Calculated results with some random noise added

Crystal & Space group & Case & Functional & Remark & Result \\
\hline
alpha-Al2O3 & R-3c & Y on Al's site next to Zn on Al's site & approximate HSE06 hybrid DFT & - & binding energy (positive if they attract) (Y_Al(0) + Zn_Al(-1) → Y_Al–Zn_Al(-1)) 0.13 eV \\
alpha-Ge & - & complex formed by a germanium vacancy and fluorine at an interstitial site & approximate HSE06 hybrid DFT & - & binding energy (positive if they attract) (v_Ge(0) + F_i(+1) → v_Ge–F_i(+1)) 1.68 eV \\
hexagonal GeO₂ & - & complex formed by an aluminum dopant on a germanium site and a fluorine dopant on an oxygen site & approximate HSE06 hybrid DFT & - & binding energy (positive if they attract) (Al_Ge(-1) + F_O(+1) → Al_Ge–F_O(0)) 1.62 eV \\
monoclinic O₂Zr & - & complex formed by an aluminum dopant on a zirconium site and a germanium dopant on a zirconium site & approximate HSE06 hybrid DFT & - & transition level above valence band (0/-1) 1.19 eV \\
zinc-blende AsGa & No. 216 & complex formed by gallium on the arsenic site and a zinc dopant on a gallium site & approximate HSE06 hybrid DFT & - & binding energy (positive if they attract) (Ga_As(+1) + Zn_Ga(-1) → Ga_As–Zn_Ga(0)) 0.99 eV \\
β-N₄Si₃ & - & complex formed by a magnesium dopant on a silicon site and a magnesium dopant on a silicon site & approximate HSE06 hybrid DFT & the host may rearrange around Mg_Si–Mg_Si(+1); a lower state of Mg_Si–Mg_Si(+1) may be missing & binding energy (positive if they attract) (Fermi level at the valence band's top) 2.31 eV \\
baddeleyite-type HfO₂ & - & complex formed by a calcium dopant on a hafnium site and a niobium dopant on a hafnium site & approximate HSE06 hybrid DFT & - & binding energy (positive if they attract) (Ca_Hf(-2) + Nb_Hf(+1) → Ca_Hf–Nb_Hf(-1)) 0.5 eV \\
wurtzite AlN & P63mc & Ge on Al's site next to Ge on Al's site & approximate HSE06 hybrid DFT & - & binding energy (positive if they attract) (Ge_Al(-1) + Ge_Al(+1) → Ge_Al–Ge_Al(0)) 0.99 eV \\
NiSi₂ & No. 225 & Heᵢ migration, fluorite-type & approximate r2SCAN meta-GGA & - & migration barrier (in all three dimensions) 3.25 eV \\
ordered Si₀.₅Ge₀.₅ & No. 216 & Pdᵢ migration, ordered zinc-blende, neutral charge state & approximate r2SCAN meta-GGA & - & migration barrier (in all three dimensions) 0.24 eV \\
tetragonal O₃SrTi & No. 140 & complex formed by an aluminum dopant on a titanium site and the strontium vacancy & approximate HSE06 hybrid DFT & sensitive to the host's soft mode; the perfect host can distort, which the reference lacks; the host may rearrange around Al_Ti–v_Sr(0); the host may rearrange around v_Sr(0) & binding energy (positive if they attract) (Fermi level at the host's own trapped hole's level) -0.05 eV \\
HfZrO4 & Pc & N on O's site next to Y on Zr's site, an ordered alloy & approximate HSE06 hybrid DFT & the host may rearrange around N_O–Y_Zr(+6); N_O–Y_Zr(+6) may not be converged; the host may rearrange around N_O(+5); N_O(+5) may not be converged; the host may rearrange around Y_Zr(+1) & binding energy (positive if they attract) (N_O(+5) + Y_Zr(+1) → N_O–Y_Zr(+6)) 1.24 eV \\